Approximate values from a learned model for materials that may not exist (not simulated directly).

crystal, space group, method, spectral reflectance R(λ) at 633 nm [%]
Sc2CoW, P4/mmm, ML-r²SCAN, 53
Be9Ga3Fe13B6Mo6, P1, ML-r²SCAN, 56
Ti2CoNiZn2, P-6m2, ML-r²SCAN, 58
hexagonal TlZnGd, P6_3/mmc, ML-r²SCAN, 54
tetragonal Rh4Ir2In3La3, I4mm, ML-r²SCAN, 56
orthorhombic Rh5Ru4CrTa4Hf6, Cmmm, ML-r²SCAN, 53
cubic Ni4MgSc, F-43m, ML-r²SCAN, 68
tetragonal Al2Pt2Mn, I-4m2, ML-r²SCAN, 56